| formula | space group | case | functional | remark | charge-state transition level (+/0) referenced to the VBM [eV] |
|---|---|---|---|---|---|
| Cs₃IO₅ | #63 | F(O) defect | ML-r2SCAN with HSE06 band edges | further charges may be stable | 1.8 |
| lanthanum oxyselenide | #164 | vanadium on the La site | ML-r2SCAN with HSE06 band edges | further charges may be stable | 1.6 |
| Pb5ZrTi4O15 | Cmm2 | Nb on Zr's site | ML-DD-RSH-CAM | further charges may be stable | 3.2 |
| CaB₂C₂ | #140 | P(C) defect | ML-HSE06 | further charges may be stable | 1.0 |
| scandia | #12 | Mn(Sc) defect | ML-r2SCAN with HSE06 band edges | further charges may be stable | 2.4 |
| Ba₂AuTaO₆ | #11 | V(O) defect | ML-DD-RSH-CAM | further charges may be stable | 2.3 |
| Sc₂MgS₄ | #88 | V(S) defect | ML-HSE06 | further charges may be stable | 2.4 |
| Sr2CaMoO6 | P21/c | Co on Mo's site | ML-r2SCAN with HSE06 band edges | further charges may be stable | 1.0 |
| LiVF6 | R-3 | interstitial Li | ML-r2SCAN with HSE06 band edges | further charges may be stable | 3.9 |
| cubic zinc peroxide | - | Cl(O) defect | ML-r2SCAN with HSE06 band edges | further charges may be stable | 1.0 |
| CaY2O4 | Cmcm | F on O's site | ML-HSE06 | further charges may be stable | 4.7 |
| Sr₄Nb₂O₉ | #14 | V(O) defect | ML-HSE06 | further charges may be stable | 4.1 |
| Ba₃NiO₄ | #161 | V(O) defect | ML-HSE06 | further charges may be stable | 2.4 |
| MgGa₄Sb₄S | #160 | S(Sb) defect | ML-HSE06 | further charges may be stable | 0.9 |
| NaFe3O5 | Pnnm | Fe on Na's site | ML-r2SCAN with HSE06 band edges | further charges may be stable | 2.6 |
| NaPrTe₂ | #227 | Gd(Na) defect | ML-r2SCAN+rVV10 with HSE06 band edges | further charges may be stable; 4f levels left out | 1.6 |